Predictions of a model fitted to DFT for materials that may not exist (not simulated directly)

ML-HSE run on Cs3PbCl5 in #62 finished: α_el = 28.4 Å³ per formula unit
ML-r²SCAN run on Mg3IrPt2Sn3 in #189 finished: reflectivity at 450 nm = 47.2 %
ML-r²SCAN run on RuRhNi in #189 finished: spin polarisation of the current = -7 %
ML-r²SCAN run on Ta7V4CrB8 in #166 finished: F_vib(600 K) = -43 meV/atom